Surrogate-model predictions

orthorhombic Ni3B (001) covered by L21 Co2FeAl (100) / ML-predicted r2SCAN+rVV10 / work of separation per unit area 4.6 J/m^2
Fm-3m Cu(110) on Pnma YScO3(100) / ML-predicted r2SCAN+rVV10 (remark: this method failed a lab check: work of separation) / work of separation per unit area 1.3 J/m^2
P2/c ScTaO4(11-1) on I4/mmm Sr4P2O(001) / ML-predicted r2SCAN+rVV10 / work of separation per unit area 0.9 J/m^2
P63/mmc NiSb(10-10) on C2/c LiTa3O8(010) / ML-predicted r2SCAN+rVV10 (remark: this method failed a lab check: work of separation) / work of separation per unit area 0.5 J/m^2
rhombohedral AlF3 (0001) covered by orthorhombic TiGe2 (010) / ML-predicted r2SCAN+rVV10 (remark: this method failed a lab check: work of separation) / work of separation per unit area 0.8 J/m^2
CuAu (101) coating on FeSi-type RhSi (110) / ML-predicted r2SCAN+rVV10 (remark: this method has passed no lab check, and failed one on pairs that react) / interface separation energy 2.6 J/m^2
orthorhombic BiTi8O7 (010) covered by hexagonal Ta3AlC2 (0001) / ML-predicted r2SCAN+rVV10 / work of separation per unit area 3.6 J/m^2
α-Ti3AlC2 (0001) covered by monoclinic Nb6C5 (11-1) / ML-predicted r2SCAN+rVV10 / work of separation per unit area 4 J/m^2
P63/mmc Ru(10-10) on P63/mmc Os(0001) / ML-predicted r2SCAN+rVV10 / work of separation per unit area 6 J/m^2
pyrochlore Gd2Ti2O7 (100) covered by orthorhombic Nb5B6 (010) / ML-predicted r2SCAN+rVV10 (remark: this method failed a lab check: work of separation) / work of separation per unit area 1.9 J/m^2
cubic LaZn (110) covered by tetragonal Ir3Si (001) / ML-predicted r2SCAN+rVV10 / work of separation per unit area 4.2 J/m^2
cubic CdSe (110) covered by ferroelectric orthorhombic HfO2 (110) / ML-predicted r2SCAN+rVV10 / work of separation per unit area 0.8 J/m^2